# Surrogate-model predictions for real and hypothetical materials

compound  symmetry  system  method  remark  result
MoB–AlGaSb2(001) interface  -  -  ML-r2SCAN with HSE06 band edges  this method failed a lab check  electron barrier 0.50 eV
GaSb/InAs0.0625P0.6875Sb0.25 heterojunction, (110) orientation, at the in-plane lattice constant of AlP0.3125Sb0.6875  -  -  ML-HSE06 + SOC  this method failed a lab check  hole barrier from the first layer into the second 0.63 eV
Al8 Pd3 Y3  No. 71  -  ML-DFT (r2SCAN)  -  shear modulus 63 GPa
C6H2N6O2  Pbcn  -  ML-r2SCAN and r2SCAN+rVV10  -  static permittivity 3.75
CaPb3–Si(110) interface  -  -  ML-r2SCAN with HSE06 band edges  this method failed a lab check  electron barrier 0.64 eV
O6 P2 Sr1  No. 2  (21-1) slab  ML-r2SCAN+rVV10  -  surface energy 0.59 J/m2
W in Pd at 800 K  -  -  ML-DFT (r2SCAN)  -  free energy of segregation to grain boundaries -0.15 eV
HfNBr (2L)  -  -  ML-r2SCAN+rVV10  this method failed a lab check  work of separation 0.254 J/m²
Ga1 Nb1 Rh2  No. 12  (001) slab  ML-RPBE  -  adsorption energy of CO by RPBE -1.13 eV
Ge3Nb13N12  P-6m2  -  ML-DFT (r2SCAN)  -  estimated band gap 0.00 eV
O5 Si2 Sr1  No. 15  neutral point defect Va_O, O-rich  ML-DFT (r2SCAN)  -  defect formation energy 5.63 eV
Bi2 O5 Si1  No. 15  -  an ML model of an optimally tuned hybrid with spin-orbit coupling  -  estimated band gap 4.29 eV
Ge6PtSn  Pm-3  -  ML-DFT (r2SCAN)  -  shear modulus 34.0 GPa
γ-MnSe  -  -  ML-HSEsol  without LO-TO splitting  top optical phonon 228 cm-1
tetragonal V8N(100) contact to cubic CaO(100)  -  -  ML-r2SCAN+rVV10 with HSE06 band edges  this method failed a lab check  electron barrier 0.92 eV
phosphorus in ruthenium at 650 K  -  -  ML-DFT (r2SCAN)  -  free energy of segregation to grain boundaries -1.41 eV
BeBO3  P21/c  -  ML-DFT (r2SCAN)  -  energy of formation -2.43 eV/atom
CaLa13Co2Pt3Rh6  C2/m  -  ML-DFT (r2SCAN)  -  estimated band gap 0.00 eV
monoclinic Ta6S(001) on an orthorhombic Ag3Sn(100) substrate  -  -  ML-r2SCAN+rVV10  this method failed a lab check  work of separation 2.98 J/m²
amorphous Si74Ca22La4 oxide  -  -  ML-DFT (r2SCAN)  a learned potential made the glass  static dielectric constant 6.52
Na1 O6 W1 Y1 Zn1  No. 4  (021) slab  ML-DFT (r2SCAN)  -  ionization energy 6.01 eV
monolayer Bi2Te3 contacted by WSi2(110)  -  -  ML-r2SCAN+rVV10  -  unrelaxed work of separation 1.29 J/m²
Mg7Hg8NiO16  C2/m  -  ML-r2SCAN+rVV10  -  bulk modulus 99 GPa
Na4TaZrO6  C2  -  ML-r2SCAN+U  -  hole mass 4.7 m_e